These calculated values have been blurred a little, so none is exact.

Next is a pair made of substitutional gallium on the silicon site and substitutional nitrogen on the oxygen site in alpha-quartz SiO2 (P3221) (remark: the host may rearrange around Ga_Si–N_O(+3); Ga_Si–N_O(+3) may not be converged), where approximate r2SCAN puts the metastable E(2+/3+) - E_VBM at about 0.44 eV.
Here the conduction band offset ΔEc (positive if lower in the first layer) for Al0.3125Ga0.6875As0.0625Sb0.9375/In0.0625Al0.9375Sb, pseudomorphic on InP0.5625Sb0.4375(110) is given by approximate HSE06 + SOC as about 0.51 eV.
Using approximate HSE06, we find that the complex binding energy (positive = bound) for neutral defects for a pair made of substitutional carbon on the oxygen site and substitutional magnesium on the silicon site in α-quartz SiO2 (P3221) (remark: the host may rearrange around Mg_Si(0)) is 5.17 eV.
The approximate r2SCAN number for the E_seg (relative to bulk Si0.75Ge0.25) of Ga in place of Ge or Si at the interface of Si on Si0.75Ge0.25(001) (1.66×10¹⁴ per cm²) (remark: the alloy is an ordered stand-in) is about 0.0 eV.
For the work of interfacial separation of P63mc Ru7B3(11-20) on P21/c Pt5Se4(001), approximate r2SCAN+rVV10 yields 2.79 J/m^2.
Applied to a pair made of substitutional titanium on the hafnium site and an oxygen vacancy in HfO2 (Pca21), approximate PBE0 gives the complex binding energy (positive = bound) for Ti(Hf)′′ + V(O)′′ -> (Ti(Hf)–V(O))′′′′ as about 0.3 eV.
For a pair made of substitutional chlorine on the oxygen site and substitutional iron on the gallium site in beta-Ga2O3 (C2/m), the complex binding energy (positive = bound) for Cl(O)^• + Fe(Ga)′ -> (Cl(O)–Fe(Ga))^× at the approximate PBE0 level of theory is about 0.47 eV.
